Surrogate-model predictions

| formula | space group | system | method | remark | result |
|---|---|---|---|---|---|
| wurtzite GaN | - | single Mo atom replacing Ga next to the V_Ga defect | ML-estimated HSE06 | shallow levels aren't counted | ε(-1/-2) above the valence band maximum 2.69 eV |
| monoclinic HfO2 | - | Br substituting for O and Mg at a site normally held by Hf on neighbouring sites | surrogate HSE06 | shallow levels aren't counted | transition level for +3/+1 relative to the VBM 0.72 eV |
| monoclinic ZrO2 | P21/c | B substituting for Zr paired with Re in place of one Zr atom | estimated HSE06 | shallow levels aren't counted | thermodynamic charge transition level (-1/-2) from the valence band 4.77 eV |
| bulk 2H-MoS2 | - | Re_Mo substitutional defect and Zn substituting for Mo on neighbouring sites | estimated HSE06 | shallow levels aren't counted | -1/-2 level, VBM-referenced 0.96 eV |
| theta-Al2O3 | - | vacancy of Al next to interstitial Cu | surrogate HSE06 | shallow levels aren't counted | +2/+1 level, VBM-referenced 0.64 eV |
| alpha-quartz GeO2 | P3121 | complex of a Nb atom occupying a Ge site and a Fe interstitial | surrogate HSE06 | shallow levels aren't counted | position of the +2/+1 level above the VBM 2.81 eV |
| bixbyite In2O3 | - | Be_In-Sn_In pair | ML-estimated HSE06 | shallow levels aren't counted | transition level for +1/0 relative to the VBM 0.86 eV |
| Hf0.5Zr0.5O2 in hafnia's polar orthorhombic form, with Hf and Zr in alternate (001) planes | - | W on the Zr sublattice next to Be at a site normally held by Zr | estimated HSE06 | shallow levels aren't counted | thermodynamic -4/-5 level above the valence band 5.28 eV |